Machine-learning estimates, not calculations

ML-HSE06 predicts that the nearest-neighbour configuration of a single As atom replacing Al and the B-on-Al substitution in wurtzite AlN [P63mc] has a binding energy (positive if they attract) (Fermi level at mid-gap) of 0.31 eV.